Estimates, from a fitted model

For each compound: ML-estimated highest phonon frequency [meV]; ML-estimated thermal conductivity [W/(m K)]; ML-estimated Young's modulus [GPa]
F6HfNa2 = 69.9 2.6 61
Er2Mo2O7 = 89.3 3.5 205
CCdFO3Tl = 178 1.1 53
Mg0.001Ge0.999 = 37.1 30 115
Be3H4O10V2 = 300 3.8 84
La2MnO6Zn = 82.6 2.6 161
HoO5SrV = 110 2.2 121
R-3m AlSe = 55.2 13 46.5
Cr2K3O8Tl = 114 1.4 37.6
GeOPRb = 98.0 2.8 46.5
H6Lu6Nd2O15 = 270 2.1 140
Co8Cs = 38.4 20 115
Yb0.995Eu0.005PO4 = 134 5.5 184
Sb0.37Mo0.63O3 = 121 4.8 103
ClF8La = 103 1.0 22.7
GeInTbTe4 = 23.7 0.56 45.4